Rough figures, taken from calculations and perturbed at random

m-zirconium oxide, silicon-silicon pair (Si_Zr–Si_Zr) | approximate DFT-HSE06 (remark: some electrons of Si_Zr–Si_Zr(-2) may be the host's own) | (0/2-) CTL above the VBM 4.89 eV
4H-SiC (space group P63mc), B on Si's site next to C on Si's site | approximate DFT-HSE06 | (+/0) CTL above the VBM 0.23 eV
HfO2 (space group Pca21), C on O's site next to C on O's site | approximate DFT-HSE06 (remark: a level of C_O–C_O may be missing) | (0/-) CTL above the VBM 4.61 eV
zircon-type hafnium(IV) silicate, nitrogen-silicon pair (N_O–Si_Hf) | approximate DFT-HSE06 | (2-/3-) CTL above the VBM 5.82 eV
alpha-quartz silicon(IV) oxide, magnesium-potassium pair (Mg_Si–K_i) | approximate DFT-HSE06 | (0/-) CTL above the VBM 2.43 eV
AlN (aluminium nitride), titanium-hydrogen pair (Ti_Al–H_i) | approximate DFT-HSE06 | (-/2-) CTL above the VBM 5.63 eV
cubic yttrium(III) oxide (space group Ia-3, No. 206), germanium-vacancy pair (Ge_Y–V_O) | approximate DFT-HSE06 | (-/2-) CTL above the VBM 4.9 eV
HfZrO4 (hafnium zirconate) (space group Pc, No. 7), lanthanum-lanthanum pair (La_Hf–La_Hf), chemically ordered alloy | approximate DFT-HSE06 (remark: the host may rearrange around La_Hf–La_Hf(0); La_Hf–La_Hf(-2) can rearrange into a lower defect; La_Hf–La_Hf can rearrange into a lower defect) | (0/2-) CTL above the VBM 1.2 eV
Ge (germanium), tin-hydrogen pair (Sn_Ge–H_i) | approximate DFT-HSE06 | (+/-) CTL above the VBM 0.62 eV
β-gallia, lithium-zirconium pair (Li_Ga–Zr_Ga) | approximate DFT-HSE06 | (2+/+) CTL above the VBM 0.58 eV
alpha-Al2O3 (space group R-3c), La on Al's site next to a vacancy of Al | approximate DFT-HSE06 (remark: La_Al–v_Al(-3) may not be converged; La_Al–v_Al can rearrange into a lower defect) | (-/3-) CTL above the VBM 3.13 eV
cubic diamond (carbon), vacancy-hydrogen pair (V_C–H_i) | approximate DFT-HSE06 | (0/-) CTL above the VBM 2.55 eV
hexagonal lanthanum(III) oxide, hafnium-hydrogen pair (Hf_La–H_i) | approximate DFT-HSE06 (remark: a level of Hf_La–H_i(-1) may be missing; a level of Hf_La–H_i(-2) may be missing) | (-/2-) CTL above the VBM 4.97 eV
rutile GeO2 (space group P42/mnm), Al on Ge's site next to Al on Ge's site | approximate DFT-HSE06 | (-/2-) CTL above the VBM 0.94 eV
cassiterite (tin(IV) oxide), vacancy-hydrogen pair (V_Sn–H_i) | approximate DFT-HSE06 (remark: v_Sn–H_i(+1) can rearrange into a lower defect; the host may rearrange around v_Sn–H_i(+1); the host may rearrange around v_Sn–H_i(0); v_Sn–H_i can rearrange into a lower defect) | (+/0) CTL above the VBM 1.69 eV
InGaZnO4 (space group P2/m), Zn on Ga's site next to a vacancy of Ga, an ordered alloy | approximate DFT-HSE06 (remark: Zn_Ga–v_Ga(-4) may not be converged) | (3-/4-) CTL above the VBM 2.61 eV
GaAs (gallium monoarsenide), magnesium-vacancy pair (Mg_Ga–V_Ga) | approximate DFT-HSE06 (remark: Mg_Ga–v_Ga(0) can rearrange into a lower defect; the host may rearrange around Mg_Ga–v_Ga(0); Mg_Ga–v_Ga can rearrange into a lower defect) | (0/2-) CTL above the VBM 0.38 eV
2H-WSe2 (space group P63/mmc), Re on W's site next to a vacancy of W | approximate DFT-HSE06 | (0/-) CTL above the VBM 0.18 eV